crystal  space group  case  method  remark  transition level above valence band (0/-1) [eV]
LiCaAs  Pnma  Cu-on-Ca substitution  ML-HSE06  further charges may be stable  0.1
Sc₂Cl₂SeS₃  C2  vacancy on the Sc sublattice  ML-HSE06  further charges may be stable  0.8